| crystal | functional | remark | mass per unit volume [g/cm3] |
|---|---|---|---|
| amorphous Si70Na11Ni11Ti8 oxide | ML-r2SCAN+rVV10 | a learned potential made the glass | 2.51 |
| a-Al0.8Ca0.2O0.47N0.62 | ML-r2SCAN+rVV10 | a learned potential made the glass | 3.00 |